Machine-learning estimates, not calculations

We ran ML-predicted HSE06 on interstitial Pt diffusion in ZrSiO4 (I41/amd) (zircon-type, charge +2) and found that its migration enthalpy is 1.14 eV.

When one Ag atom in place of a host Zr atom next to substitutional Re on the Zr site in monoclinic ZrO2 is calculated with estimated HSE06 (remark: shallow levels aren't counted), the transition level above valence band (-1/-2) is 3.42 eV.

We ran ML-predicted HSE06 on a complex of Ca at a Hf site and a Li_Hf substitution in monoclinic HfO2 (P21/c) (remark: shallow levels aren't counted) and found that its ε(-3/-5) above the valence band maximum is 2.53 eV.

We ran ML-predicted HSE06 on a complex of C at an interstitial site and the Cu_i defect at nearest-neighbour separation in β-Ga2O3 (remark: shallow levels aren't counted) and found that its transition level above valence band (+1/-1) is 3.98 eV.

We ran ML-estimated HSE06 on the nearest-neighbour pair of substitutional B on the Al site and Zr on the Al sublattice in alpha-Al2O3 (R-3c) (remark: shallow levels aren't counted) and found that its E_C − ε(0/-1) is 1.77 eV.

When Ge on Zn moving with a neighbouring V_Zn in the 0 charge state in wurtzite ZnO is calculated with ML-predicted r2SCAN, the migration energy is 1.89 eV.

When Zn in place of one Hf atom next to Zn on the Zr site in HfZrO4 (Pc) (an ordered alloy) is calculated with ML-predicted HSE06, the binding energy (positive if they attract) (Zn_Hf(-1) + Zn_Zr(0) → Zn_Hf–Zn_Zr(-1)) is 1 eV.

We ran ML-estimated HSE06 on the first-neighbour pair formed by one N atom in place of a host O atom and one Mo atom in place of a host Sn atom in litharge-type SnO and found that its binding energy (positive if they attract) (Mo_Sn(+2) + N_O(-1) → Mo_Sn–N_O(+1)) is 0.83 eV.

We ran ML-estimated HSE06 on beryllium replacing a gallium atom paired with a gallium interstitial in wurtzite GaN (remark: shallow levels aren't counted) and found that its transition level for +2/0 relative to the VBM is 2.94 eV.

When the La_Ge-Si_Ge pair in rutile GeO2 is calculated with estimated HSE06 (remark: shallow levels aren't counted), the +1/0 ionization level above the VBM is 0.52 eV.

When diffusing Ge interstitials in charge state +4 in In2O3 (Ia-3) (bixbyite) is calculated with ML-r2SCAN, the long-range migration barrier is 1.5 eV.

We ran ML-estimated HSE06 on one H atom in an interstitial position and a single Se atom replacing O on neighbouring sites in sinoite (Si2N2O) (remark: shallow levels aren't counted) and found that its +1/-1 charge-state transition energy above the VBM is 3.8 eV.

We ran ML-predicted HSE06 on substitutional S on the O site and interstitial N side by side in bixbyite Y2O3 (remark: shallow levels aren't counted) and found that its position of the +2/+1 level above the VBM is 1.69 eV.

When the -1 state of diffusing P interstitials in 3C-SiC is calculated with ML-r2SCAN, the long-range migration barrier is 1.59 eV.

When the 1NN complex of interstitial K with one Sc atom in place of a host O atom in bixbyite Sc2O3 is calculated with ML-predicted HSE06, the association energy for Sc_O(-1) + K_i(+1) → Sc_O–K_i(0) is 0.72 eV.

When the N_Ge-Li_i pair in diamond-cubic Ge (Fd-3m) is calculated with ML-predicted HSE06, the binding energy in the neutral charge state is 1.35 eV.

When the Li_Be-Mg_Be complex in wurtzite BeO is calculated with estimated HSE06 (remark: shallow levels aren't counted), the (0/-1) level measured from the valence band maximum is 1.31 eV.

When a complex of Ga substituting for O and the Fe_La substitutional defect at nearest-neighbour separation in A-type La2O3 is calculated with ML-estimated HSE06, the neutral complex dissociation energy is 2.47 eV.

When one Y atom in place of a host Si atom paired with an extra F atom between lattice sites at nearest-neighbour distance in silicon is calculated with ML-estimated HSE06, the energy released by the reaction Y_Si(-1) + F_i(+1) → Y_Si–F_i(0) is 1.29 eV.

We ran ML-HSE06 on Be replacing a Zn atom next to a V_Zn vacancy in InGaZnO4 (P2/m) (an ordered alloy) and found that its equilibrium binding energy at the valence band's top is 0.36 eV.

When an Al atom occupying a Si site paired with Ba substituting for Hf in hafnon, HfSiO4 is calculated with surrogate HSE06 (remark: shallow levels aren't counted), the transition level above valence band (-2/-3) is 2.12 eV.

When the 1NN complex of one Cl atom in an interstitial position with one Sn atom in place of a host Ti atom in rutile TiO2 is calculated with ML-HSE06, the energy lowering upon pairing, Sn_Ti(0) + Cl_i(+1) → Sn_Ti–Cl_i(+1) is -0.06 eV.

We ran ML-r2SCAN on As_Nb + V_Nb complex in Nb (Im-3m) (bcc) and found that its long-range migration barrier is 1.1 eV.

We ran ML-estimated HSE06 on a Mn_i interstitial beside Sn at a W site in 2H-WS2 and found that its binding energy with pair and constituents neutral is 3.24 eV.

We ran ML-predicted r2SCAN on Y migration by the vacancy mechanism in CaF2 (Fm-3m) (fluorite-type, on Ca's site, paired with a vacancy of Ca, charge -1) and found that its migration barrier is 2.83 eV.

We ran surrogate HSE06 on Na at a Mg site paired with Sn at a Mg site in rock-salt MgO and found that its binding energy (positive if they attract) (Fermi level at mid-gap) is 0.89 eV.

We ran ML-r2SCAN on interstitial Cr atoms [0] in Si3N4 (P63/m) (β-phase) and found that its diffusion barrier is 0.38 eV.

When the first-neighbour pair formed by one Fe atom in place of a host Si atom and interstitial O in alpha-quartz SiO2 is calculated with ML-predicted HSE06 (remark: shallow levels aren't counted), the -2/-3 charge-state transition energy above the VBM is 5.51 eV.

When Hf on Al's site next to Ta on Al's site in wurtzite AlN is calculated with surrogate HSE06, the pair binding energy at total charge +2 is -0.19 eV.

When C(i) in charge state -2 in GaSb (F-43m) (zinc-blende) is calculated with estimated r2SCAN, the migration energy is 0.83 eV.

When Cl replacing a Se atom paired with Mg at a W site in 2H-WSe2 is calculated with estimated HSE06 (remark: shallow levels aren't counted), the ε(-1/-2) above the valence band maximum is 0.75 eV.